Machine-learning estimates for known or invented materials:

According to ML-r2SCAN with HSE06 band edges, a substitutional Zr impurity at the Co site in Ni2Co3O8 [Imm2, #44] (in the growth that favours it most) (remark: further charges may be stable) has a ΔHf (EF = E_VBM + Eg/2) of 1.94 eV.
According to ML-r2SCAN+rVV10 with HSE06 band edges, the H interstitial in Ra3Si4P6 [P2_1/m, #11] (in the growth that favours it most) (remark: further charges may be stable) has a ΔHf (EF = E_VBM + Eg/2) of 1.00 eV.
At the ML-r2SCAN with HSE06 band edges level, S on Al's site in Al2S3 [P61] (in the growth that favours it most) (remark: further charges may be stable) shows a ΔHf (EF = E_VBM + Eg/2) of 1.23 eV.
According to ML-r2SCAN+rVV10 with HSE06 band edges, a substitutional P impurity at the S site in boron monosulfide (BS) [R-3m, #166] (in the growth that favours it most) (remark: further charges may be stable) has a ΔHf (EF = E_VBM + Eg/2) of 0.72 eV.
According to ML-r2SCAN with HSE06 band edges, a substitutional C impurity at the S site in Ag3Au3P2S8 [P1, #1] (in the growth that favours it most) (remark: further charges may be stable) has a ΔHf (EF = E_VBM + Eg/2) of 3.47 eV.
According to ML-r2SCAN with HSE06 band edges, a substitutional Cl impurity at the O site in Mg3WO6 [R-3, #148] (in the growth that favours it most) (remark: further charges may be stable) has a ΔHf (EF = E_VBM + Eg/2) of 0.53 eV.
At the ML-r2SCAN+rVV10 with HSE06 band edges level, a substitutional La impurity at the Hg site in MgHgTe2 [I-42d, #122] (in the growth that favours it most) (remark: further charges may be stable) shows a ΔHf (EF = E_VBM + Eg/2) of 1.38 eV.
At the ML-r2SCAN with HSE06 band edges level, a substitutional Hf impurity at the Y site in Y3GaO6 [Cmc2_1, #36] (in the growth that favours it most) (remark: further charges may be stable) shows a ΔHf (EF = E_VBM + Eg/2) of -0.31 eV.
According to ML-r2SCAN with HSE06 band edges, a Sr antisite on the Sb site in strontium metaantimonate (SrSb2O6) [P-31m, #162] (in the growth that favours it most) (remark: further charges may be stable) has a ΔHf (EF = E_VBM + Eg/2) of 6.43 eV.
According to ML-r2SCAN with HSE06 band edges, a Ni monovacancy in Ni3Ti2O7 [I4/mmm, #139] (in the growth that favours it most) (remark: further charges may be stable) has a ΔHf (EF = E_VBM + Eg/2) of 1.08 eV.
At the ML-r2SCAN with HSE06 band edges level, a Ge interstitial in magnesium metagermanate (MgGeO3) [Cmcm, #63] (in the growth that favours it most) (remark: further charges may be stable) shows a ΔHf (EF = E_VBM + Eg/2) of 4.58 eV.
According to ML-r2SCAN with HSE06 band edges, N on S's site in TlTaS3 [Pnma] (in the growth that favours it most) (remark: further charges may be stable) has a ΔHf (EF = E_VBM + Eg/2) of 1.64 eV.
At the ML model of the study of a defect (r2SCAN, against HSE06's band edges) level, the H interstitial in copper zinc silicon selenide (Cu2ZnSiSe4) [I-42m, #121] (remark: further charges may be stable) shows an E_form (mid-gap Fermi level, growth conditions favoring the defect) of 1.87 eV.
According to ML-r2SCAN with HSE06 band edges, a substitutional Mo impurity at the vanadium site in monoclinic lanthanum orthovanadate (in the growth that favours it most) (remark: further charges may be stable) has a ΔHf (EF = E_VBM + Eg/2) of -0.99 eV.
At the ML model of the study of a defect (r2SCAN, against HSE06's band edges, with one trapped carrier's self-interaction removed) level, a substitutional As impurity at the Se site in CdBe2Se3 [Fdd2, #43] (remark: further charges may be stable) shows an E_form (mid-gap Fermi level, growth conditions favoring the defect) of 0.40 eV.
According to ML-r2SCAN with HSE06 band edges, a substitutional Se impurity at the Sb site in PtSiSb [Pbca, #61] (in the growth that favours it most) (remark: further charges may be stable) has a ΔHf (EF = E_VBM + Eg/2) of 0.69 eV.
According to ML-r2SCAN+rVV10 with HSE06 band edges, a substitutional I impurity at the Se site in AlSe2 [P1, #1] (in the growth that favours it most) (remark: further charges may be stable) has a ΔHf (EF = E_VBM + Eg/2) of 1.82 eV.
At the ML model of the study of a defect (r2SCAN, against HSE06's band edges) level, the Co interstitial in Cd5ZnO6 [C2/m, #12] (remark: further charges may be stable) shows an E_form (mid-gap Fermi level, growth conditions favoring the defect) of -0.61 eV.
According to ML-r2SCAN with HSE06 band edges, a Ta antisite on the Y site in YTaS4 [C2/c, #15] (in the growth that favours it most) (remark: further charges may be stable) has a ΔHf (EF = E_VBM + Eg/2) of 0.61 eV.
At the ML model of the study of a defect (r2SCAN+rVV10, against HSE06's band edges, with one trapped carrier's self-interaction removed) level, the Na interstitial in SrSn2S3 [P2_1/m, #11] (remark: further charges may be stable) shows an E_form (mid-gap Fermi level, growth conditions favoring the defect) of 1.43 eV.
At the ML-r2SCAN+rVV10 with HSE06 band edges level, As on Se's site in AgGaP2Se6 [P-31c] (in the growth that favours it most) (remark: further charges may be stable) shows a ΔHf (EF = E_VBM + Eg/2) of 0.97 eV.
According to ML-r2SCAN with HSE06 band edges, a substitutional Cl impurity at the O site in Ba3Y2O6 [I4/mmm, #139] (in the growth that favours it most) (remark: further charges may be stable) has a ΔHf (EF = E_VBM + Eg/2) of 0.03 eV.
At the ML-r2SCAN with HSE06 band edges level, a substitutional Ca impurity at the Sr site in Sr2In2O5 [C2/m, #12] (in the growth that favours it most) (remark: further charges may be stable) shows a ΔHf (EF = E_VBM + Eg/2) of 0.14 eV.
At the ML-r2SCAN with HSE06 band edges level, a Ru monovacancy in LiVRuGe [F-43m, #216] (in the growth that favours it most) (remark: further charges may be stable) shows a ΔHf (EF = E_VBM + Eg/2) of 1.68 eV.